# Predictions of a model fitted to DFT (not simulated directly)

film of tetragonal molybdenum dioxide (001) on tetragonal copper aluminum diselenide (101) by ML-r²SCAN+rVV10 with HSE06 band edges (remark: this method failed a lab check) -> Schottky barrier to the valence band 0.90 eV
I4/mmm WSi2(001) on P63/mmc YCuO2(10-10) by ML-r²SCAN+rVV10 with HSE06 band edges (remark: this method failed a lab check) -> Schottky barrier to the valence band 2.29 eV
Fm-3m Rh(100) on C2/m Ga2O3(100) by ML-r²SCAN+rVV10 with HSE06 band edges (remark: this method failed a lab check) -> Schottky barrier to the valence band 3.69 eV
film of tetragonal tungsten disilicide (001) on rock-salt lithium fluoride (100) by ML-r²SCAN+rVV10 with HSE06 band edges (remark: this method failed a lab check) -> Schottky barrier to the valence band 6.14 eV
Im-3m Nb(110) on P4/nmm SnO(001) by ML-r²SCAN+rVV10 with HSE06 band edges (remark: this method failed a lab check) -> Schottky barrier to the valence band 0.38 eV
film of C15 YNi2 (111) on orthorhombic magnesium silicon nitride (100) by ML-r²SCAN+rVV10 with HSE06 band edges (remark: this method failed a lab check) -> Schottky barrier to the valence band 2.85 eV
Fm-3m Au(100) on I-4 ZnIn2Se4(100) by ML-r²SCAN+rVV10 with HSE06 band edges (remark: this method failed a lab check) -> Schottky barrier to the valence band 1.08 eV
Fm-3m Ac(111) on R3m InSe(0001), fit 2 by ML-r²SCAN+rVV10 with HSE06 band edges (remark: this method failed a lab check) -> Schottky barrier to the valence band 0.48 eV
film of orthorhombic CaAg (010) on paraelectric barium aluminate (0001) by ML-r²SCAN+rVV10 with HSE06 band edges (remark: this method failed a lab check) -> Schottky barrier to the valence band 4.98 eV
film of hexagonal cadmium (10-10) on α-Nd2S3 (101) by ML-r²SCAN+rVV10 with HSE06 band edges (remark: this method failed a lab check; 4f levels left out) -> Schottky barrier to the valence band 1.41 eV
film of fcc gold (111) on cubic praseodymium nitride (100) by ML-r²SCAN+rVV10 with HSE06 band edges (remark: this method failed a lab check; 4f levels left out) -> Schottky barrier to the valence band 0.57 eV
film of orthorhombic Ta5B6 (010) on tetragonal thulium oxyiodide (001) by ML-r²SCAN+rVV10 with HSE06 band edges (remark: this method failed a lab check; 4f levels left out) -> Schottky barrier to the valence band 2.30 eV
film of cubic LaPt2 (100) on cubic indium phosphide (110), coincidence cell 2 by ML-r²SCAN+rVV10 with HSE06 band edges (remark: this method failed a lab check) -> Schottky barrier to the valence band 1.01 eV
film of δ-Ni2Si (001) on rhombohedral copper aluminum oxide (01-12) by ML-r²SCAN+rVV10 with HSE06 band edges (remark: this method failed a lab check) -> Schottky barrier to the valence band 1.88 eV
film of hexagonal magnesium (0001) on orthorhombic rubidium tetrachlorozincate (001) by ML-r²SCAN+rVV10 with HSE06 band edges (remark: this method failed a lab check) -> Schottky barrier to the valence band 4.59 eV
film of cubic V3Sb (111) on tetragonal tellurium dioxide (110) by ML-r²SCAN+rVV10 with HSE06 band edges (remark: this method failed a lab check) -> Schottky barrier to the valence band 2.39 eV
film of hexagonal tantalum diboride (10-11) on tetragonal tin dioxide (100), coincidence cell 3 by ML-r²SCAN+rVV10 with HSE06 band edges (remark: this method failed a lab check) -> Schottky barrier to the valence band 3.17 eV
film of cubic cobalt disilicide (111) on wolframite nickel tungstate (010) by ML-r²SCAN+rVV10 with HSE06 band edges (remark: this method failed a lab check) -> Schottky barrier to the valence band 3.42 eV
film of hexagonal scandium monotelluride (10-11) on cubic cadmium sulfide (110) by ML-r²SCAN+rVV10 with HSE06 band edges (remark: this method failed a lab check) -> Schottky barrier to the valence band 2.24 eV
film of orthorhombic Zr3AlN (001) on monoclinic yttrium niobate (010) by ML-r²SCAN+rVV10 with HSE06 band edges (remark: this method failed a lab check) -> Schottky barrier to the valence band 4.59 eV
I4/mcm Mo5Si3(100) on P-3m1 Ge2Sb2Te5(0001), fit 2 by ML-r²SCAN+rVV10 with HSE06 band edges (remark: this method failed a lab check) -> Schottky barrier to the valence band 0.22 eV
film of γ′-Cu3Al (001) on monoclinic magnesium metagermanate (110), coincidence cell 2 by ML-r²SCAN+rVV10 with HSE06 band edges (remark: this method failed a lab check) -> Schottky barrier to the valence band 4.14 eV
film of C49 zirconium disilicide (021) on chalcopyrite CaGeN2 (110) by ML-r²SCAN+rVV10 with HSE06 band edges (remark: this method failed a lab check) -> Schottky barrier to the valence band 2.17 eV
film of tetragonal tantalum dioxide (100) on trigonal CaZn2As2 (0001) by ML-r²SCAN+rVV10 with HSE06 band edges (remark: this method failed a lab check) -> Schottky barrier to the valence band 0.18 eV
Pnma PdSi(011) on P63/m Ca5P3O12F(11-20) by ML-r²SCAN+rVV10 with HSE06 band edges (remark: this method failed a lab check) -> Schottky barrier to the valence band 4.23 eV
film of orthorhombic nickel germanide (001) on tetragonal tin(IV) fluoride (001) by ML-r²SCAN+rVV10 with HSE06 band edges (remark: this method failed a lab check) -> Schottky barrier to the valence band 5.47 eV
film of cubic ScPd3 (100) on stannite Cu2CdSnTe4 (103) by ML-r²SCAN+rVV10 with HSE06 band edges (remark: this method failed a lab check) -> Schottky barrier to the valence band 0.26 eV
film of hexagonal zirconium (0001) on cubic strontium oxide (100), coincidence cell 2 by ML-r²SCAN+rVV10 with HSE06 band edges (remark: this method failed a lab check) -> Schottky barrier to the valence band 4.28 eV
Pm-3m MgAg(100) on R-3m B6O(0001) by ML-r²SCAN+rVV10 with HSE06 band edges (remark: this method failed a lab check) -> Schottky barrier to the valence band 2.71 eV
Fm-3m Pt(111) on P42/mnm TiO2(100) by ML-r²SCAN+rVV10 with HSE06 band edges (remark: this method failed a lab check) -> Schottky barrier to the valence band 2.74 eV
film of hexagonal AuSn (0001) on rhombohedral Sb2Te2Se (0001) by ML-r²SCAN+rVV10 with HSE06 band edges (remark: this method failed a lab check) -> Schottky barrier to the valence band 0.40 eV
film of tetragonal CoPt (100) on monoclinic gallium oxide (100) by ML-r²SCAN+rVV10 with HSE06 band edges (remark: this method failed a lab check) -> Schottky barrier to the valence band 3.84 eV